{"formula": "PtAgBi₆", "sg": "R-3", "case": "(0001)-oriented surface", "xc": "ML-DFT-r2SCAN", "work function [eV]": 4.03}
{"formula": "Ni₄S", "sg": "P-42₁c", "case": "(101)-oriented surface", "xc": "ML-r²SCAN+rVV10", "work function [eV]": 4.76}